{"formula": "Co2B", "sg": "I4/mcm", "case": "(211) surface", "xc": "ML-RPBE", "CH3 adsorption energy using the revised PBE functional of Hammer, Hansen and Nørskov [eV]": 0.56}
{"formula": "NiIr (118) surface", "sg": "No. 141", "xc": "ML-RPBE", "CO adsorption energy using the revised PBE functional of Hammer, Hansen and Nørskov [eV]": -1.83}
{"formula": "HfGeO4 (hafnium germanate)", "sg": "No. 141", "case": "(100) surface", "xc": "ML-DFT (r2SCAN)", "E_ad of N using r²SCAN [eV]": 2.72}
{"formula": "Ca3AgIn3 (001) surface", "sg": "No. 12", "xc": "an ML model of the study of adsorption in HSE06 (starting from r²SCAN's structures)", "E_ads of CO (HSE06) [eV]": -0.78}